Estimated by a model fitted to DFT

With ML-r²SCAN+rVV10, we obtain for Li(110) on MgWO4(010) (wolframite structure) (remark: this method failed a lab check: a work of adhesion's change between two substrates) a reversible work per unit area to separate the interface into two free surfaces of 1.24 J/m2.